# Neural-network predictions for materials that may not exist (not calculations)

Within ML-r2SCAN, YRh₆Ga₅ (#65) is found to have a solar absorptance αs (opaque) of 48.7 %.

ZrY₂ZnN (#166) was studied in ML-r2SCAN, where its solar absorptance αs (opaque) equals 50.0 %.

Within ML-r2SCAN, TaRh₅Al₄ (#123) is found to have a solar absorptance αs (opaque) of 44.4 %.

Pd₆Cu₂Ag (#69) was studied in ML-r2SCAN, where its solar absorptance αs (opaque) equals 29.8 %.

Sr₂Zr₆Zn₃Cu₅Ag₈ (#5) was studied in ML-r2SCAN, where its solar absorptance αs (opaque) equals 40.1 %.

Within ML-r2SCAN, Rh₂NSb (#123) is found to have a solar absorptance αs (opaque) of 43.1 %.

Within ML-r2SCAN, Dy₃Ga₁₀AgPd₂Rh₃ (#71) is found to have a solar absorptance αs (opaque) of 41.1 %.

Ca₂Rh₅GeB₂ (#127) was studied in ML-r2SCAN, where its solar absorptance αs (opaque) equals 49.3 %.

SrC₃PdAl (#63) was studied in ML-r2SCAN, where its solar absorptance αs (opaque) equals 61.2 %.

AuPd₄Si (#107) was studied in ML-r2SCAN, where its solar absorptance αs (opaque) equals 35.1 %.

Within ML-r2SCAN, TiCoPtIn (#216) is found to have a solar absorptance αs (opaque) of 48.7 %.

Within ML-r2SCAN, CaCu3 (Pmmm) is found to have a solar absorptance αs (opaque) of 29.6 %.

Within ML-r2SCAN, Li₃Y₄Mg₂₉ (#156) is found to have a solar absorptance αs (opaque) of 23.0 %.

CaAu₂Ge₂ (#139) was studied in ML-r2SCAN, where its solar absorptance αs (opaque) equals 42.9 %.

La₉V₂In₂NiRh (#6) was studied in ML-r2SCAN, where its solar absorptance αs (opaque) equals 40.7 %.

ScNb₅Ti₂ (#139) was studied in ML-r2SCAN, where its solar absorptance αs (opaque) equals 33.4 %.

Pt₃Mo (#44) was studied in ML-r2SCAN, where its solar absorptance αs (opaque) equals 32.8 %.

Within ML-r2SCAN, NiIrZn₂ (#123) is found to have a solar absorptance αs (opaque) of 39.4 %.

HfAuGa (#194) was studied in ML-r2SCAN, where its solar absorptance αs (opaque) equals 46.0 %.

Within ML-r2SCAN, Y₄As₃S (#139) is found to have a solar absorptance αs (opaque) of 62.0 %.

Within ML-r2SCAN, Sc₃Al (#123) is found to have a solar absorptance αs (opaque) of 43.9 %.

Within ML-r2SCAN, CaRu₈Tl₄ (#25) is found to have a solar absorptance αs (opaque) of 37.0 %.

Ir₃Ge (#194) was studied in ML-r2SCAN, where its solar absorptance αs (opaque) equals 39.4 %.

Within ML-r2SCAN, Ca₂Ag₃PdAl₄ (#115) is found to have a solar absorptance αs (opaque) of 24.4 %.